RhMnNp (R3m) was studied in ML-DFT-r2SCAN, where its permittivity at 633 nm (ε1) equals -0.3.

A (010)-oriented surface of Sn2Ni10Ti3O20 (Pc) was studied in ML-DFT-r2SCAN, where its estimated gap at face equals 1.31 eV.

Within ML-DFT-r2SCAN, ZnMgBaTeN4 (P1) is found to have a transverse sound speed of 2.79 km/s.

Within ML-r2SCAN+U, AlCr2Ga3F18 (Cmc21) is found to have a distance to the next valence band of its spin of 0.003 eV.

BaY3Ni3Ag3Ge3Se13 (P212121) was studied in ML-DFT-r2SCAN, where its estimated gap slope with log volume equals 1.46 eV.

Within ML-GW (G₀W₀@r2SCAN), CoSiC2O2 (P-1) is found to have an estimated least direct gap with spin-orbit coupling of 2.31 eV.

Rb2SrCl3F (Immm) was studied in ML-r2SCAN+rVV10, where its hole density of states mass equals 7.8 m_e.

Within ML-r2SCAN+rVV10, Y2SrSe4 (Fd-3m) (at 300 K) is found to have a frequency below which heat is carried (50%) of 31.7 cm-1.

melt-quenched amorphous Co0.86Ta0.1Pd0.04 was studied in ML-DFT-r2SCAN (remark: a learned potential made the glass), where its mean coordination equals 12.5.

RuLa3Si2 (Pnma) was studied in ML-DFT-r2SCAN, where its Young's modulus equals 63 GPa.

CoSnSe2 (P21/m) was studied in ML-r2SCAN+rVV10, where its elastic constant (C12) equals 28 GPa.

Ag2ZnSiS4 (I-4) was studied in ML-DFT-r2SCAN, where its highest polar longitudinal frequency equals 523 cm-1.